Rough figures, taken from calculations and perturbed at random

Q: What does approximate DFT-r2SCAN give for Mo migration by the interstitial mechanism in InP (F-43m) (zinc-blende, charge +1, unpaired electrons: 5) (remark: The test that the top is a first-order saddle didn't settle)?
A: The Em (3D) is 1.37 eV.

Task: estimate the approximate DFT-r2SCAN result for interstitial La diffusion in wurtzite ZnO (3+ charge state) (remark: In r2SCAN a form with the displaced host atom further from the guest, or the host further rearranged, lies up to 0.5 eV below the lowest compact form).
Answer: Em (3D) 1.29 eV

Q: What does approximate DFT-r2SCAN give for interstitial Zr diffusion in zinc-blende ZnTe (1+ charge state, unpaired electrons: 3) (remark: The search reached its limit of time before it had tried every likely hop, so a lower path is likelier than usual; If the spin changes on the way, to 1 unpaired electrons, the barrier in r2SCAN could be as low as 1.38 eV)?
A: The Em (3D) is 1.94 eV.

Q: What does approximate DFT-r2SCAN give for interstitial Zn diffusion in rock-salt MgO (2+ charge state)?
A: The Em (3D) is 0.7 eV.

Task: estimate the approximate DFT-HSE06 result for the Si_C defect in 4H-SiC.
Answer: trap depth Ec − Et (0/+1) 2.28 eV

Q: What does approximate DFT-HSE06 give for the (Sr_Hf–N_O) defect complex in HfZrO4 (Pc, #7) (an ordered alloy)?
A: The binding energy of the complex (energy cost of separating the pair) for Fermi energy at the conduction band edge is -0.81 eV.

Task: estimate the approximate DFT-HSE06 result for the (S_C–As_C) defect complex in C (Fd-3m, #227) (remark: As_C–S_C(+1) has rearranged away from the named sites; the host may rearrange around As_C–S_C(+1); As_C–S_C(0) has rearranged away from the named sites; the host may rearrange around As_C–S_C(0)).
Answer: trap level Et − Ev (0/+1) 3.12 eV

Task: estimate the approximate DFT-HSE06 result for Ge on La's site next to N on O's site in hexagonal La2O3 (P-3m1) (remark: the host may rearrange around N_O(+1)).
Answer: binding energy of the complex (energy cost of separating the pair) for Ge_La^• + N_O^• ⇌ (Ge_La–N_O)^•• 1.03 eV

Task: estimate the approximate DFT-HSE06 result for the (W_Hf–Sr_Hf) defect complex in monoclinic HfO2 (P2_1/c, #14).
Answer: trap level Et − Ev (-3/-2) 5.58 eV

Q: What does approximate DFT-HSE06 give for the (B_Si–Au_Si) defect complex in diamond cubic Si (Fd-3m, #227)?
A: The trap level Et − Ev (-1/0) is 0.48 eV.

Task: estimate the approximate DFT-HSE06 result for the (Hf_Al–Be_Al) defect complex in wurtzite AlN (remark: at or just beyond a band edge in HSE06).
Answer: trap level Et − Ev (-2/-1) 5.22 eV

Q: What does approximate DFT-HSE06 give for Mo migration by the interstitial mechanism in Y3Al5O12 (Ia-3d) (garnet, charge +3, unpaired electrons: 3)?
A: The Em (3D) is 1.91 eV.

Q: What does approximate DFT-HSE06 give for the (F_i–Ca_Zr) defect complex in baddeleyite (ZrO2) (remark: Ca_Zr–F_i(-1) can rearrange into a lower defect; the host may rearrange around Ca_Zr–F_i(-1); Ca_Zr–F_i can rearrange into a lower defect; the host may rearrange around Ca_Zr(0); F_i can rearrange into a lower defect)?
A: The binding energy of the complex (energy cost of separating the pair) for Ca_Zr^× + F_i′ ⇌ (Ca_Zr–F_i)′ is 2.09 eV.

Q: What does approximate DFT-HSE06 give for the (Zr_Al–Ca_Al) defect complex in α-Al2O3 (R-3c, #167)?
A: The binding energy of the complex (energy cost of separating the pair) for Ca_Al′ + Zr_Al^× ⇌ (Ca_Al–Zr_Al)′ is -0.19 eV.

Task: estimate the approximate DFT-HSE06 result for the (Hf_In–Al_Ga) defect complex in InGaZnO4 (P2/m, #10) (an ordered alloy).
Answer: binding energy of the complex (energy cost of separating the pair) for neutral pair from neutral constituents 0.25 eV

Task: estimate the approximate DFT-HSE06 result for Li on Ga's site next to N on O's site in β-Ga2O3 (C2/m).
Answer: binding energy of the complex (energy cost of separating the pair) for Li_Ga^× + N_O^•• ⇌ (Li_Ga–N_O)^•• 4.1 eV

Task: estimate the approximate DFT-HSE06 result for the (v_Cd–Ag_Cd) defect complex in zinc-blende CdTe (F-43m, #216) (remark: Ag_Cd–v_Cd can rearrange into a lower defect).
Answer: binding energy of the complex (energy cost of separating the pair) for neutral pair from neutral constituents -0.08 eV

Task: estimate the approximate DFT-HSE06 result for the (v_O–Mg_Cu) defect complex in cuprite (Cu2O) (remark: Mg_Cu–v_O(0) has rearranged away from the named sites).
Answer: trap level Et − Ev (-1/0) 1.25 eV

Task: estimate the approximate DFT-HSE06 result for the (F_i–Zr_In) defect complex in bixbyite In2O3 (remark: F_i(+1) can rearrange into a lower defect; F_i can rearrange into a lower defect).
Answer: binding energy of the complex (energy cost of separating the pair) for Fermi level at the host's own trapped hole's level 0.4 eV

Task: estimate the approximate DFT-HSE06 result for the (Be_i–B_Ga) defect complex in α-GaN.
Answer: binding energy of the complex (energy cost of separating the pair) for B_Ga^× + Be_i^•• ⇌ (B_Ga–Be_i)^•• 1.16 eV

Task: estimate the approximate DFT-HSE06 result for the (Ti_Hf–Si_Hf) defect complex in HfSiO4 (I4_1/amd, #141) (remark: Si_Hf–Ti_Hf(-4) may not be converged).
Answer: trap level Et − Ev (-4/-3) 6.91 eV

Q: What does approximate DFT-HSE06 give for the (v_Ge–F_O) defect complex in rutile GeO2 (P4_2/mnm, #136) (remark: F_O–v_Ge(+1) can rearrange into a lower defect; the host may rearrange around F_O–v_Ge(+1); the host may rearrange around F_O–v_Ge(0); F_O–v_Ge can rearrange into a lower defect)?
A: The trap level Et − Ev (0/+1) is 1.14 eV.

Task: estimate the approximate DFT-r2SCAN result for Ga migration by the vacancy mechanism in Cu (Fm-3m) (fcc, on Cu's site, paired with a vacancy of Cu).
Answer: Em (3D) 0.83 eV

Q: What does approximate DFT-HSE06 give for N on S's site next to P on S's site in 2H-MoS2 (P63/mmc)?
A: The binding energy of the complex (energy cost of separating the pair) for N_S^× + P_S′ + h⁺ ⇌ (N_S–P_S)^× is 0.3 eV.

Q: What does approximate DFT-HSE06 give for the (v_Zr–v_O) defect complex in zircon (ZrSiO4) (remark: v_O–v_Zr(-4) may not be converged)?
A: The trap level Et − Ev (-4/-2) is 4.15 eV.

Task: estimate the approximate DFT-HSE06 result for the (O_i–F_i) defect complex in zinc-blende SiGe (an ordered alloy) (remark: F_i can rearrange into a lower defect).
Answer: binding energy of the complex (energy cost of separating the pair) for F_i′ + O_i^× ⇌ (F_i–O_i)′ 0.58 eV

Task: estimate the approximate DFT-HSE06 result for Si migration by the interstitial mechanism in SrTiO3 (I4/mcm) (tetragonal, charge +4).
Answer: Em (3D) 1.42 eV

Task: estimate the approximate DFT-HSE06 result for the (v_Si–v_O) defect complex in Si2N2O (Cmc2_1, #36) (remark: v_O–v_Si(-4) may not be converged; v_Si(-4) may not be converged; v_Si can rearrange into a lower defect).
Answer: binding energy of the complex (energy cost of separating the pair) for v_O^× + v_Si′′′′ ⇌ (v_O–v_Si)′′′′ 1.68 eV

Task: estimate the approximate DFT-r2SCAN result for interstitial F diffusion in zinc-blende BN (1+ charge state) (remark: r2SCAN's barrier changed by +0.38 eV from the smaller supercell to the larger, so it may not be converged in the cell's size).
Answer: Em (3D) 1.42 eV

Q: What does approximate DFT-HSE06 give for Mg on Ga's site next to Si on Ga's site in zinc-blende GaAs (F-43m)?
A: The binding energy of the complex (energy cost of separating the pair) for neutral pair from neutral constituents is 1.26 eV.

Q: What does approximate DFT-HSE06 give for the (v_O–N_O) defect complex in cubic Sc2O3 (Ia-3, #206) (remark: at or just beyond a band edge in HSE06)?
A: The trap level Et − Ev (-2/-1) is 5.67 eV.

Q: What does approximate DFT-HSE06 give for the (F_O–B_Be) defect complex in wurtzite BeO (remark: B_Be–F_O(-3) can rearrange into a lower defect; B_Be–F_O can rearrange into a lower defect)?
A: The binding energy of the complex (energy cost of separating the pair) for B_Be′′ + F_O′ ⇌ (B_Be–F_O)′′′ is 2.86 eV.